Properties predicted by machine learning (not first-principles results):

We ran ML-r²SCAN+rVV10 on Sr3MgZn4Sn4S16 [F-43m, cubic] (remark: without LO-TO splitting) and found that its highest-frequency Γ mode without LO–TO splitting is 377 cm-1.
We ran ML-r²SCAN on the (010) surface of Sc2LiSe [Cmcm] and found that its ΔE_N* (r2SCAN) is -2.83 eV.
We ran ML-r²SCAN+D3 on Se0.61Sb0.2As0.19 glass (remark: a learned potential made the glass) and found that its predicted E_gap (excl. tail states) is 1.50 eV.
We ran ML-r²SCAN+rVV10 with HSE06 band edges on Hf2S(0001)/InGaZnO4(11-20) (remark: this method failed a lab check) and found that its Schottky barrier Φ_n is -0.24 eV.
When amorphous Al43As21Se36 is calculated with ML-r²SCAN (remark: a learned potential made the glass), the low-frequency dielectric constant is 10.8.
When Mg interstitial migration in Mg3Al2O5S [P4/mmm, tetragonal] (ion charge: 2, path: the easiest) is calculated with ML-HSE06 on a learned potential's paths, the E_m is 0.68 eV.
When La2Hf2O7(110) deposited on Sr3GaN3(0001) is calculated with ML-r²SCAN+rVV10 (remark: this method failed a lab check), the W_sep is 1.04 J m-2.
We ran ML-r²SCAN+rVV10 on In in dilute solid solution in P [Cmce, orthorhombic] and found that its solution enthalpy referenced to the pure solute element is 0.92 eV.
When HfSiS(001)/AlGaN2(010) [wurtzite (10-10)] is calculated with ML-r²SCAN+rVV10 with HSE06 band edges (remark: this method failed a lab check), the Schottky barrier Φ_n is 2.12 eV.
When Mg2TeS [R3m] is calculated with ML-r²SCAN and r²SCAN+rVV10, the ion-clamped dielectric constant is 4.49.
We ran ML-r²SCAN on the (112) surface of TaVGe2 [C2/m] and found that its workfunction is 4.52 eV.
We ran ML-r²SCAN on Sr5Zn2As [I4/mcm, tetragonal] and found that its ħω_p is 1.92 eV.
We ran ML-r²SCAN0 on MgZrO3 [Pnma] (remark: without LO-TO splitting) and found that its highest-frequency Γ mode without LO–TO splitting is 773 cm-1.
When Zr(0001) on LiYF4(101) (scheelite structure) is calculated with ML-r²SCAN+rVV10 (remark: this method failed a lab check), the W_sep is 0.92 J m-2.
We ran ML-r²SCAN on Pt8Sr2As(110) surface [P4/mmm, tetragonal] and found that its workfunction is 3.95 eV.
We ran ML-r²SCAN on Tl in Ni at 400 K and found that its Gibbs free energy of grain boundary segregation is -0.99 eV.
When CuZnGe [F-43m, cubic] is calculated with ML-r²SCAN, the heat of formation is 0.02 eV/atom.
When the YB12/InGaAs2(110) metal-semiconductor junction is calculated with ML-r²SCAN with HSE06 band edges (remark: this method failed a lab check), the Schottky barrier Φ_n is -0.21 eV.
When CsAl2I6F [Pa-3, cubic] is calculated with ML-r²SCAN, the electron effective mass is 0.70 m_0.
We ran ML-r²SCAN on Pd4CuGaP(001) surface [P4/mmm, tetragonal] and found that its ΔE_H* (r2SCAN) is -0.40 eV.
When zirconium aluminum hafnium oxynitride glass (Zr0.67Al0.23Hf0.1O0.982N0.602) is calculated with ML-r²SCAN+rVV10 (remark: a learned potential made the glass), the ρ is 5.62 g/cc.
When Hf2Te(100) deposited on GaAs(110) is calculated with ML-r²SCAN+rVV10 (remark: this method failed a lab check), the W_sep is 1.26 J m-2.
When PdGeTeS2 [R-3m, rhombohedral] is calculated with ML-r²SCAN, the low-frequency dielectric constant is 12.2.
We ran ML-r²SCAN on SrMnAlF6 [P3m1, trigonal] (at a temperature of 300 K) and found that its κ_L (isotopically pure) is 1.47 W/m-K.
When LiSc2PSe2 [P-3m1] is calculated with ML-r²SCAN, the electronic contribution to the dielectric constant from r2SCAN is 10.0.
We ran ML-HSE06 on PbTiF3 [P21] and found that its predicted band gap is 1.45 eV.
We ran ML-r²SCAN+rVV10 on In0.6Sn0.26W0.14Ox glass (remark: a learned potential made the glass) and found that its elastic modulus is 102 GPa.
When CdGaF5 [C2/c, monoclinic] is calculated with ML-r²SCAN, the heat of formation is -2.71 eV/atom.
When Co0.91Zr0.09 glass is calculated with ML-r²SCAN (remark: a learned potential made the glass), the formation energy E_f is 0.03 eV/atom.
When Zn2Au3(101) surface [Cmcm, orthorhombic] is calculated with ML-RPBE, the OH adsorption energy using the revised PBE functional of Hammer, Hansen and Nørskov is 0.20 eV.
We ran ML-r²SCAN on a learned potential's paths on vacancy-mediated O self-diffusion in SrHfO3 [Pnma, orthorhombic] (ion charge: -2, path: the easiest) and found that its E_m is 0.61 eV.
When Ti0.84Pb0.16Ox glass is calculated with ML-r²SCAN with HSE06's shift (remark: a learned potential made the glass; this method failed a lab check), the predicted Tauc gap is 3.76 eV.